Formula; Theory; Remark; Density ρ [g cm⁻³]
a-Fe74B14Cr12; ML-r2SCAN meta-GGA; a learned potential made the glass; 7.3